Output of a DFT surrogate for known or invented materials.

According to ML-r²SCAN+rVV10, a Fm$\bar{3}$m BaF$_2$ (111)/Pnma Ca$_2$Si (001) junction (remark: this method failed a lab check) has a work of separation of 0.64 J m⁻².
According to ML-r²SCANh, Ta$_2$Sr$_5$O$_{10}$ (Cmc2$_1$) has a low-frequency dielectric constant of 18.4.